compound; space group; case; theory; remark; result
non-crystalline Ta–Si–La–O–N (17.1 at.% Ta, 13.9 at.% Si, 4.6 at.% La, 38.7 at.% O and 25.8 at.% N); -; -; ML-HSE06; a learned potential made the glass; predicted gap with tail states 3.41 eV
ZrSnO4; #65; point defect Ca_Sn; an ML model of the study of a defect (r2SCAN, against HSE06's band edges, with one trapped carrier's self-interaction removed); further charges may be stable; defect's formation energy in mid-gap, under the growth that favours it 1.99 eV
Rh(001)–orthorhombic perovskite-structured LaScO3(001) interface; -; -; ML-r2SCAN+rVV10 with HSE06 band edges; -; electron barrier 2.72 eV
interface of Al0.25Ga0.75As0.5625P0.1875Sb0.25 with Si0.96875Ge0.03125 on a (001) Si0.75Ge0.25 substrate; -; -; ML-HSE06 with spin–orbit coupling; this method failed a lab check; hole barrier from the first layer into the second 0.58 eV